ML-r²SCAN gives the (100) AlPt surface (Pmma, #51) a surface energy of 1.42 J/m².